Calculated results with some random noise added

When interstitial H next to interstitial N in monoclinic HfO2 in P21/c is calculated with approximate hybrid DFT (HSE06) (remark: the host may rearrange around H_i–N_i(-4); H_i–N_i(-4) may not be converged; H_i–N_i can rearrange into a lower defect; N_i(-3) can rearrange into a lower defect; the host may rearrange around N_i(-3); N_i can rearrange into a lower defect), the binding energy E_b (positive if bound) for (H_i–N_i)^{4-} formed from H_i^{-} + N_i^{3-} is -0.51 eV. When a Ga atom occupying a Si lattice site next to a S atom occupying a C lattice site in 4H-carborundum is calculated with approximate hybrid DFT (HSE06), the binding energy E_b (positive if bound) for (Ga_Si–S_C)^{+} formed from Ga_Si^{-} + S_C^{2+} is 1.55 eV.